Compound & Functional & Valence offset (film less substrate) [eV] \\
\hline
InP(111)B covered by TaVO$_5$(010) & ML-r²SCAN+rVV10 with HSE06 band edges & -3.0 \\
hexagonal GaN(10$\bar{1}$0) covered by SrF$_2$(110) & ML-r²SCAN+rVV10 with HSE06 band edges & -4.0 \\
GaAs(111)B covered by BaMg$_2$P$_2$(0001), lattice match 2 & ML-r²SCAN+rVV10 with HSE06 band edges & -0.8 \\
hexagonal CdSe(10$\bar{1}$0) covered by RuSi(100) & ML-r²SCAN+rVV10 with HSE06 band edges & 0.9 \\
I-4m2 KGa3(112) on I-4 Cu2ZnSnS4(100) & ML-r²SCAN+rVV10 with HSE06 band edges & 0.7 \\
gallium oxide (10$\bar{1}$1) [R$\bar{3}$c] covered by rubidium hexachloroplatinate (110) [Fm$\bar{3}$m], lattice match 3 & ML-r²SCAN+rVV10 with HSE06 band edges & 0.6 \\
CuBr(110) covered by NaI(100) & ML-r²SCAN+rVV10 with HSE06 band edges & -1.0 \\
SiC(110) (F$\bar{4}$3m) covered by tetragonal GeO$_2$(100) & ML-r²SCAN+rVV10 with HSE06 band edges & -2.2 \\
SnO$_2$(100) covered by TiNb$_3$O$_6$(11$\bar{2}$0) & ML-r²SCAN+rVV10 with HSE06 band edges & 2.8 \\
La$_2$GeI$_2$(0001) covered by TeO$_2$(110) & ML-r²SCAN+rVV10 with HSE06 band edges & -1.2 \\
I-4 ZnGa2Se4(100) on Fm-3m BaO(100) & ML-r²SCAN+rVV10 with HSE06 band edges & -1.4 \\
Ba$_3$V$_2$O$_8$(0001) covered by Bi$_2$OS$_2$(001) & ML-r²SCAN+rVV10 with HSE06 band edges & 0.8 \\
cubic GeTe(110) covered by Ba$_2$TiSi$_2$O$_8$(100) & ML-r²SCAN+rVV10 with HSE06 band edges & -4.6 \\
SrZnO$_2$(001) covered by BaF$_2$(110) & ML-r²SCAN+rVV10 with HSE06 band edges & -3.5 \\
TaON(11$\bar{1}$) covered by CaMg$_2$N$_2$(0001) & ML-r²SCAN+rVV10 with HSE06 band edges & 1.5 \\
SnO$_2$(110) covered by MgO(100), lattice match 2 & ML-r²SCAN+rVV10 with HSE06 band edges & 0.9 \\
CdP$_2$(100) covered by cubic CdSe(100) & ML-r²SCAN+rVV10 with HSE06 band edges & -0.5 \\
CsF(100) covered by 4H SiC(10$\bar{1}$0) & ML-r²SCAN+rVV10 with HSE06 band edges & 3.2 \\
I4/mmm Bi2O2Se(103) on Fm-3m Cs2TeCl6(100) & ML-r²SCAN+rVV10 with HSE06 band edges & 1.0 \\
Th$_3$Sb$_4$(110) covered by ScF$_3$(110) & ML-r²SCAN+rVV10 with HSE06 band edges & -6.6 \\
PbTe(100) covered by Cu$_3$VS$_4$(110) & ML-r²SCAN+rVV10 with HSE06 band edges & -0.4 \\
HfS$_2$(0001) covered by Hg$_2$GeSe$_4$(001) & ML-r²SCAN+rVV10 with HSE06 band edges & 1.1 \\
Ag$_3$PSe$_4$(010) covered by BaO$_2$(110), lattice match 2 & ML-r²SCAN+rVV10 with HSE06 band edges & 0.2 \\
PdP$_2$O$_6$(010) covered by AlP(100) & ML-r²SCAN+rVV10 with HSE06 band edges & 0.9 \\